Approximate values: calculated results with some random noise added.

Applied to Se on Si's site next to interstitial H in diamond cubic Si (Fd-3m), approximate HSE06 gives the binding energy E_b (neutral defects, positive if bound) as about 1.52 eV.
According to approximate r²SCAN, the ΔE relative to the closest pair (lowest found, q = +1, d = 4.44 Å) for the Cl_S–Se_S center in 2H-molybdenum disulfide equals 0.08 eV.
According to approximate HSE06, the 3D migration barrier for diffusion of interstitial Pt in anatase titanium dioxide (charge state +2) equals 1.9 eV.
Q: What is the approximate r2SCAN+rVV10 separation work for an YCuO2(10-10) [P63/mmc]/HfZrO4(001) [P-1] [baddeleyite (001)] junction? A: about 2.20 J/m².
Evaluating the barrier height for holes going from the first layer to the second layer for the interface of ZnSe with HgZnSe (12.5% Hg), strained to ZnSe (110) with approximate HSE06 + SOC gives about -0.20 eV.
The binding energy E_b (Cu_Ga[-] + Ga_As[0] -> (Cu_Ga-Ga_As)[-], positive if bound) for the Cu_Ga–Ga_As center in zinc-blende gallium arsenide (remark: Cu_Ga–Ga_As can rearrange into a lower defect), according to approximate HSE06, is 1.14 eV.
Estimated barrier height for electrons going from the substrate to the film for Pbca PdS2(001) on Pbam Ca2SnO4(010) (approximate r2SCAN+rVV10 with HSE06 band edges): -1.3 eV.
The approximate HSE06 data give the barrier height for electrons going from GaSb to InAs for the interface between InAs and the GaSb(001) substrate as -0.83 eV.
Evaluating the impurity energy at the interface relative to the Si interior for the Ge/Si(110) heterostructure with an interfacial Ge or Si atom replaced by Al (incorporated dose: 0.8x10^14 at/cm2) with approximate r²SCAN gives -0.53 eV.
The approximate r²SCAN data give the acceptor ionization energy (-/0) for Mg_In in cubic indium oxide as -0.3 eV.
This section concerns the Al_Hf–Ti_Hf center in monoclinic hafnium oxide, whose trap level E_t − E_v (2-/-) in approximate HSE06 is about 3.5 eV.
We report the approximate r²SCAN ΔE relative to the closest pair (lowest found, q = +3, d = 3.74 Å) for F on N's site next to Si on Ga's site in wurtzite GaN (P63mc) as -0.71 eV.
Next is the interface of InGaAs (81.25% In) with AlGaSb (18.75% Al), strained to InAs (001), where approximate HSE06 + SOC puts the barrier height for holes going from the first layer to the second layer at -0.3 eV.
The value we adopt for the approximate r2SCAN+rVV10 with HSE06 band edges barrier height for holes going from the bottom layer to the top layer of a WSeTe/Mo0.25W0.75S2 van der Waals heterostructure (remark: this method failed a lab check: barrier for holes) is about -1.17 eV.
